Surrogate-model predictions

crystal & method & remark & work of separation [J/m²] \\
\hline
Zr(0001) on W5Si3(101) (W5Si3 structure) & surrogate r2SCAN+rVV10 & this method has passed no lab check, and failed one on pairs that react & 4.5 \\
AuSn(10$\bar{1}$1) on Hf$_3$Si$_2$(100) & surrogate r2SCAN+rVV10 & - & 2.7 \\
In(110) on hexagonal Co(10$\bar{1}$0) & surrogate r2SCAN+rVV10 & - & 2.4 \\
DyH$_2$(111) on CoSi(110) & surrogate r2SCAN+rVV10 & - & 2.1 \\